Surrogate-model predictions

formula; case; method; result
monoclinic HfO₂; nearest-neighbor Ag_Hf–Se_O pair; estimated HSE06; pairing energy for (Ag_Hf–Se_O)• from Ag_Hf′ + Se_O•• (positive means attraction) 3.45 eV
4H-SiC; V_C-mediated Cr_C diffusion, q=-2; surrogate r2SCAN; migration barrier 4.02 eV